Machine-learning estimates, not calculations

Crystal; Functional; Remark; Work of separation [J/m²]
F-43m NiMnSb(111) on P4/mmm K2PdCl4(201); ML-predicted r2SCAN+rVV10; this method failed a lab check: work of separation; 1.2
I4/mmm NbPd3(112)/P6_3/mmc Ta2GaC(0001) junction; ML-predicted r2SCAN+rVV10; -; 4.8
P-3m1 Sc2C(0001) on Fm-3m Ag(111); ML-predicted r2SCAN+rVV10; -; 2.6
I4/mmm hafnium dihydride (101)/P6_3/mmc dysprosium(10-10) junction; ML-predicted r2SCAN+rVV10; -; 2.3
Pm-3m HfIr3(100)/I-4 trinickel phosphide (110) junction; ML-predicted r2SCAN+rVV10; -; 4
Pbam Y4C5(100)/Pm-3m LuPd(100) junction; ML-predicted r2SCAN+rVV10; -; 1.9
Pmn2_1 tantalum iridium telluride (001)/Pmn2_1 Cu3AsS4(010) junction; ML-predicted r2SCAN+rVV10; this method failed a lab check: work of separation; 0.4
P4/nmm ZrSiSe(001) on Fm-3m Cs2PbCl6(100); ML-predicted r2SCAN+rVV10; this method failed a lab check: work of separation; 0.2
P63/mmc AuSn(10-10) on Fm-3m Ni(100); ML-predicted r2SCAN+rVV10; -; 2.7
P63/mmc BaAgP(0001) on Cmcm La3TaO7(110); ML-predicted r2SCAN+rVV10; -; 1.8
Pnma hafnium monosilicide (210)/R-3m PdCoO2(0001) junction; ML-predicted r2SCAN+rVV10; -; 4.9
Pm-3m YZn(100)/Pnma yttrium orthoaluminate (001) junction; ML-predicted r2SCAN+rVV10; this method failed a lab check: work of separation; 1.6